Output of a DFT surrogate for known or invented materials:

As3Te4 [R-3m]; ML-r²SCAN+rVV10; cohesive energy: 2.60 eV/atom